Machine-learning estimates, not calculations

CuMnAs(100) on a Pd(111) substrate by estimated r²SCAN+rVV10 => work of separation 3.68 J/m²
Cmcm ZrSi(001) on P63/mmc Zr(10-11) by estimated r²SCAN+rVV10 => work of separation 3.23 J/m²
TiRu(111) on a MoP(0001) substrate by estimated r²SCAN+rVV10 => work of separation 4.75 J/m²
YCo5(10-10) on a BaPd(010) substrate by estimated r²SCAN+rVV10 => work of separation 2.22 J/m²
Hf3AlN(001) on a NbP(101) substrate by estimated r²SCAN+rVV10 => work of separation 4.71 J/m²
Fm-3m TaN(100) on Pm-3m YAg(100) by estimated r²SCAN+rVV10 => work of separation 3.05 J/m²
VNi3(101) on an YGe(111) substrate by estimated r²SCAN+rVV10 => work of separation 3.38 J/m²
GeAsSe(001) on a Ba2ZnSb2(010) substrate by estimated r²SCAN+rVV10 => work of separation 0.52 J/m²
Au(001) on CdF2(111) (fluorite structure) by estimated r²SCAN+rVV10 (remark: this method failed a lab check: a work of adhesion's change between two substrates) => work of separation 0.63 J/m²
YSi(111) on a MoC(10-10) substrate by estimated r²SCAN+rVV10 => work of separation 3.16 J/m²
film of Ir(111) on MgTiO3(0001) by estimated r²SCAN+rVV10 (remark: this method failed a lab check: a work of adhesion's change between two substrates) => work of separation 0.99 J/m²
Bi2SiO5(110) on a LaFeO3(100) substrate by estimated r²SCAN+rVV10 => work of separation 1.58 J/m²
Ti2AlN(0001) on a LaRu2(111) substrate by estimated r²SCAN+rVV10 => work of separation 3.03 J/m²
YB12(111) on a Te2O5(100) substrate by estimated r²SCAN+rVV10 (remark: this method failed a lab check: work of separation) => work of separation 2.53 J/m²
F-43m NbRuSb(110) on I-42d CuInTe2(110) by estimated r²SCAN+rVV10 => work of separation 1.96 J/m²
Nb5N6(10-10) on a ThIr5(10-10) substrate by estimated r²SCAN+rVV10 => work of separation 3.63 J/m²
Si3Ge(210) [diamond structure (310)] on a BaI2(001) substrate by estimated r²SCAN+rVV10 => work of separation 0.68 J/m²
LaCuO2(11-20) on a WSe2(0001) substrate by estimated r²SCAN+rVV10 => work of separation 0.44 J/m²
I41md TaP(001) on Pnnm PtO2(010) by estimated r²SCAN+rVV10 (remark: this method failed a lab check: work of separation) => work of separation 5.64 J/m²
CoGa(110) on a Ni3Se2(10-11) substrate by estimated r²SCAN+rVV10 => work of separation 1.98 J/m²
film of K(110) on rock salt-structured TaN(001) by estimated r²SCAN+rVV10 (remark: this method has passed no lab check, and failed one on pairs that react) => work of separation 0.68 J/m²
Pnnm PtGe2(110) on Fm-3m NaBr(100) by estimated r²SCAN+rVV10 (remark: this method failed a lab check: work of separation) => work of separation 0.22 J/m²
SrMg(111) on a V3Ge(111) substrate by estimated r²SCAN+rVV10 => work of separation 2.29 J/m²
Fm-3m Ca(100) on P-6m2 WN(10-12) by estimated r²SCAN+rVV10 => work of separation 2.32 J/m²